Properties predicted by machine learning for possibly hypothetical materials (not simulated directly)

* triclinic Dy15BO24 in P-1: ML-r2SCAN electron density of states mass 0.5 m_e
* ZnGaScO4 in Imma: ML-r2SCAN electron density of states mass 0.3 m_e